Within ML-r²SCAN, the a-SiO2/a-HfO2 interface with Pr–Cs oxide interlayer (cation ratio 75:25) (remark: a learned potential made the glass; this method failed a lab check; the HfO2 is largely crystalline) is found to have a change in threshold voltage of -0.929 V.
the a-SiO2/a-HfO2 interface with Rb–Zr oxide interlayer (cation ratio 75:25) was studied in ML-r²SCAN (remark: a learned potential made the glass; this method failed a lab check; the HfO2 is largely crystalline), where its change in threshold voltage equals -1.631 V.
the a-SiO2/a-HfO2 interface with Ti–Sm oxide interlayer (cation ratio 75:25) was studied in ML-r²SCAN (remark: a learned potential made the glass; this method failed a lab check; the HfO2 is largely crystalline), where its change in threshold voltage equals -0.159 V.
Within ML-r²SCAN, amorphous SiO2/HfO2 with an oxide layer of 50% P and 50% Zr (remark: a learned potential made the glass; this method failed a lab check; the HfO2 is largely crystalline) is found to have a change in threshold voltage of -0.293 V.
the a-SiO2/a-HfO2 interface with Nd–Y oxide interlayer (cation ratio 50:50) was studied in ML-r²SCAN (remark: a learned potential made the glass; this method failed a lab check; the HfO2 is largely crystalline), where its change in threshold voltage equals -0.505 V.
the a-SiO2/a-HfO2 interface with Lu–Te oxide interlayer (cation ratio 75:25) was studied in ML-r²SCAN (remark: a learned potential made the glass; this method failed a lab check; the HfO2 is largely crystalline), where its change in threshold voltage equals -0.321 V.
Within ML-r²SCAN, the a-SiO2/a-HfO2 interface with Mg–Y oxide interlayer (cation ratio 75:25) (remark: a learned potential made the glass; this method failed a lab check; the HfO2 is largely crystalline) is found to have a change in threshold voltage of -0.366 V.
the a-SiO2/a-HfO2 interface with Nb–Ce oxide interlayer (cation ratio 50:50) was studied in ML-r²SCAN (remark: a learned potential made the glass; this method failed a lab check; the HfO2 is largely crystalline), where its change in threshold voltage equals -0.432 V.